Estimates, from a fitted model

# ML-estimated compression modulus [GPa]; ML-estimated formation enthalpy [eV/at.]; ML-estimated hardness [GPa]
Pr<sub>2</sub>Mn<sub>2</sub>S<sub>0.06</sub>O<sub>6.94</sub>, 170, -2.9, 10.8
Dy<sub>2</sub>BiS<sub>2</sub>, 56, -1.8, 2.12
Yb<sub>2</sub>Mg<sub>3</sub>Si<sub>3</sub>, 68, -0.49, 5.2
Mg(EuH4)2, 38.9, -0.48, 3.98
Sr2YMn2H21, 34.5, -0.25, 2.37
V4Se9I8 (Pna21), 16.1, -0.44, 1.13
sodium aluminum sulfate, 44.0, -2.1, 4.39
SrZrSi<sub>3</sub>O<sub>9</sub> (P-6c2), 115, -3.3, 9.2